A fitted model's guesses (not first-principles results)

With ML-HSE, we obtain for C4H6Mn2O6 in P2_1/c, No. 14 an electronic permittivity of 2.7.